Estimates from a network trained on simulations for real and hypothetical materials:

According to ML-r2SCAN, CoNb4O8 [C2/m] has a maximum plasma frequency of 1.85 eV.